Crystal & Space group & Case & Functional & Remark & Result \\
\hline
Fe(110)/CaZrO3(001) (orthorhombic perovskite structure) interface & - & - & ML-r2SCAN+rVV10 with HSE06 band edges & - & n-type Schottky barrier 1.4 eV \\
body-centered cubic Mo & - & isolated Al solute atom & ML-r2SCAN & - & solution energy relative to the elemental solute -0.7 eV \\
orthorhombic Ag3PbCl2F6 & Pmn2_1 & - & ML-r2SCAN & - & estimated E_gap 0.0 eV \\
orthorhombic RuPa2O7F & Cmmm & - & ML-r2SCAN & - & effective mass of electrons 3 m_0 \\
Fm-3m Ir(110) on P42/mnm MgF2(110) & - & - & ML-r2SCAN+rVV10 with HSE06 band edges & this method failed a lab check & n-type Schottky barrier 3.2 eV \\
trigonal La4Mg4ZnGa2Ag2 & P-3c1 & - & ML-r2SCAN & - & estimated E_gap 0.0 eV \\
amorphous Ta49P27Sn24 oxide & - & - & ML-r2SCAN & a learned potential made the glass & zero-frequency dielectric constant 12 \\
MnCoSb2 & P-3m1 & (01-11) surface & ML-r2SCAN & - & electron work function 4.4 eV \\
P2H6ClN5O4 & P-1 & - & ML-r2SCAN+rVV10 & - & hole mass 8 m_0 \\
cubic Sr4Ca2NiIO11 & Pa-3 & - & ML-r2SCANh & - & static relative permittivity 14 \\
YRh2/Si(111) contact, with N segregation & - & - & ML-r2SCAN & - & specific interfacial energy -1.2 J/m^2 \\
tetragonal AgAlSe2(101)/hexagonal MoTe2(0001) heterointerface & - & - & ML-r2SCAN+rVV10 with HSE06 band edges & - & valence band offset Ev(film) − Ev(substrate) -0.7 eV \\
Ag(111)/LiF(001) (rock salt structure) interface & - & - & ML-r2SCAN+rVV10 & this method failed a lab check & work of separation 0.4 J/m^2 \\
orthorhombic Y6Ni2Sn4Sb3Rh5 & Pbam & - & ML-r2SCAN & - & plasma frequency 2.2 eV \\
monoclinic Li2BiSbS4 & P2/m & Sn_Bi & an ML model of the study of a defect (r2SCAN, against HSE06's band edges, with one trapped carrier's self-interaction removed) & further charges may be stable & formation energy of the defect with the Fermi level at mid-gap, under growth conditions that favour it -0.1 eV \\
crystalline Ti3AlN4 on amorphous ZrO2 & - & - & ML-r2SCAN & a learned potential made the glass; this method failed a lab check & effective work function (EWF) 3.6 eV \\
trigonal TlLaSnCl6 & P-31c & - & ML-r2SCAN+rVV10 & - & hole mass 2.0 m_0 \\
rhombohedral Gd10MgNiO16 & R-3m & - & ML-r2SCAN+U+rVV10 & - & rigidity modulus 50 GPa \\
AgAlTe2 & I-42d & Sb on Te's site & ML-r2SCAN+rVV10 with HSE06 band edges & further charges may be stable & acceptor ionization energy (0/-) 0.7 eV \\
trigonal Sc2Nd4SiTe5(01-14) surface & P-3m1 & - & an ML model of the study of adsorption in HSE06+D4 (starting from r2SCAN+rVV10's structures) & - & HSE06-D4 adsorption energy of CO -1.3 eV \\
tetragonal MoNi9In2 & P4/mmm & - & ML-r2SCAN & - & plasma frequency 2.2 eV \\
Mo3S4/6H-SiC(0001) contact & - & - & ML-r2SCAN with HSE06 band edges & this method failed a lab check & n-type Schottky barrier 0.4 eV \\
triclinic Sr3Ca2Cr5O20 & P1 & - & ML-r2SCAN+U & - & optical permittivity ε_opt 3.4 \\
orthorhombic Y5Si3N9 & Cmce & Y_Si + Si_Y antisite pair, charge: 0 & ML-r2SCAN & - & formation energy of a pair of neighbouring anti-site defects 4.7 eV \\